Estimates, from a fitted model

Table. ML-estimated electrical resistivity [μΩ·cm].
Ti$_{0.55}$Hf$_{0.45}$B [Pnma] = 28.3
Ce4Fe2InGe4 = 202
Rh$_{13}$Tb$_3$B$_2$ = 38.2
Gd$_2$SbAu$_2$ = 79
Nb0.9Si0.1 = 82
Au$_4$Co$_9$Gd = 49.5
Co$_{1.1875}$Ni$_{0.0625}$Ge = 90
CoPt4 = 16.8
Pd$_2$HoB$_2$N = 94
Cd$_2$Ni$_2$Pr = 32.0
Ga$_2$Ru$_2$Sr = 48.5
Au2EuSb2 = 67
Ho$_{0.96}$La$_{0.04}$ = 99
SrMn2Sb9 = 155
Pd2.4Au1.6 = 9.5
AgSmGe$_3$ = 53